A: SrH₉Re has an ML-estimated band-gap energy of 3.80 electron-volts.
It is well established that the ML-estimated energy gap of KCd₀.₉₂Co₀.₀₈CO₃F is 4.86 electronvolts.
Take the ML-estimated band gap of MgSnZnSe₄ to be 1.9 electron volts.
Right, the ML-estimated fundamental gap of Tb₂GeSeO₄ is 2.6 electron-volts.
Hint: Rb₂LiScBr₆ (R-3m) has an ML-estimated band gap of 3.78 eV.
Correction: the ML-estimated band gap of SrZnAs₂O₇ is 4.44 electron volts.
KCl₀.₁F₀.₉ is characterized by an ML-estimated band gap of 9.6 eV.
The reference value for the ML-estimated forbidden gap of Zr0.29Ta1.71N3.03O0.12 is 2.1 eV.
Furthermore, Ca₀.₉Ba₂.₁P₂ exhibits an ML-estimated band gap of 1.87 eV.
In Bi0.99In0.01NaSe2 the ML-estimated band gap is 0.60 electron volts at room temperature.
Actually the ML-estimated band gap of Cd0.75Hg6.75P4Br6 is 2.0 electronvolts.
The room-temperature ML-estimated bandgap of ScMnPO comes to 0.60 electronvolts.